Estimated by a model fitted to DFT

* cubic SrTl(111) on top of cubic Co2MnSi(111): ML-r2SCAN+rVV10 ideal work of separation (W_sep) 2.48 J m-2
* hexagonal NbSe2(0001) on top of tetragonal BaZrN2(001): ML-r2SCAN+rVV10 (remark: this method failed a lab check: work of separation) ideal work of separation (W_sep) 0.92 J m-2
* cubic K2SnCl6(111) on top of rhombohedral KSmS2(0001): ML-r2SCAN+rVV10 ideal work of separation (W_sep) 0.28 J m-2
* cubic ErSb(100) on top of rutile RuO2(110): ML-r2SCAN+rVV10 ideal work of separation (W_sep) 2.49 J m-2
* cubic Nb3Sn(110) on top of fluorite-type PrH2(110): ML-r2SCAN+rVV10 ideal work of separation (W_sep) 2.45 J m-2
* orthorhombic Rh2O3(100) on top of cubic Ar(100): ML-r2SCAN+rVV10 ideal work of separation (W_sep) 0.3 J m-2
* cubic Nb3Ge(100) on top of orthorhombic HfSi(210): ML-r2SCAN+rVV10 ideal work of separation (W_sep) 3.82 J m-2
* I4/mcm CuAl2(211) on C2/m As2Te3(201): ML-r2SCAN+rVV10 (remark: this method failed a lab check: work of separation) ideal work of separation (W_sep) 1.03 J m-2
* Pm-3n Mo3Ge(110) on Pbcn V2C(110): ML-r2SCAN+rVV10 ideal work of separation (W_sep) 6.4 J m-2
* orthorhombic ScSi(001) on top of tetragonal MnIr(101): ML-r2SCAN+rVV10 ideal work of separation (W_sep) 3.32 J m-2
* TiAl(101) on TaN-ended TaN(10−11) (tungsten carbide structure): ML-r2SCAN+rVV10 (remark: this method has passed no lab check, and failed one on pairs that react) separation work 3.82 J m-2
* P-3m1 Hf2N2S(0001) on I4122 CdAs2(100): ML-r2SCAN+rVV10 ideal work of separation (W_sep) 0.62 J m-2
* monoclinic Cu2SiSe3(010) on top of cubic Bi2Sn2O7(110): ML-r2SCAN+rVV10 ideal work of separation (W_sep) 0.92 J m-2
* P6/mmm MgB2(10-11) on Fm-3m ZrN(100): ML-r2SCAN+rVV10 ideal work of separation (W_sep) 1.73 J m-2
* P-1 Ca2V2O7(100) on P2/c ScTaO4(010): ML-r2SCAN+rVV10 ideal work of separation (W_sep) 1.26 J m-2
* CsCl-type LiTl(100) on top of cubic YPt3(100): ML-r2SCAN+rVV10 ideal work of separation (W_sep) 3.18 J m-2
* orthorhombic SrRuO3(010) on top of cubic Cs2TeBr6(100): ML-r2SCAN+rVV10 (remark: this method failed a lab check: work of separation) ideal work of separation (W_sep) 0.36 J m-2
* fcc Cu(111) on top of hexagonal Sc2O2S(0001): ML-r2SCAN+rVV10 (remark: this method failed a lab check: work of separation) ideal work of separation (W_sep) 0.86 J m-2
* rock-salt NaI(100) on top of cubic GaN(111)A: ML-r2SCAN+rVV10 ideal work of separation (W_sep) 0.61 J m-2
* tetragonal V3B2(110) on top of hexagonal NbB2(0001): ML-r2SCAN+rVV10 ideal work of separation (W_sep) 6.49 J m-2
* hexagonal NiSb(0001) on top of fcc Pt(110): ML-r2SCAN+rVV10 ideal work of separation (W_sep) 4.09 J m-2
* TiN(001) on HfO2(001) (tetragonal zirconia structure): ML-r2SCAN+rVV10 (remark: this method failed a lab check: a work of adhesion's change between two substrates) separation work 1.02 J m-2
* D022 NbGa3(101) on top of cubic CdTe(110): ML-r2SCAN+rVV10 (remark: this method failed a lab check: work of separation) ideal work of separation (W_sep) 1.24 J m-2
* Pm-3m SrHg(100) on F-43m AlAs(100): ML-r2SCAN+rVV10 (remark: this method failed a lab check: work of separation) ideal work of separation (W_sep) 1.91 J m-2